Neural-network predictions (not first-principles results):

When amorphous Ga–Ge–Se–S (38 at.% Ga, 19 at.% Ge, 7 at.% Se and 36 at.% S) is calculated with ML-r2SCAN+D3 (remark: a learned potential made the glass), the energy of formation per atom is -0.44 eV/atom.